Approximate values: calculated results with some random noise added.

Within the approximate hybrid DFT (HSE06) approximation, the (+/0) level relative to the valence band maximum for Al on Si's site next to Ga on Si's site in alpha-quartz SiO2 (P3221) (remark: the host may rearrange around Al_Si–Ga_Si(+1)) takes the value about 0.45 eV.
Approximate PBE0 (2+/+) level relative to the valence band maximum for W on Hf's site next to interstitial H in monoclinic HfO2 (P21/c): 4.07 eV.
The approximate hybrid DFT (HSE06) result for the binding energy of the complex for neutral pair from neutral constituents (> 0 is attractive) of the Se$_{Si}$-In$_{Si}$ associate in silicon-I is about 2.33 eV.
This section concerns WSeS/SbI$_{3}$ bilayer, whose electron barrier from the bottom layer into the top layer in approximate r2SCAN+rVV10 with HSE06 band edges is -0.58 eV.
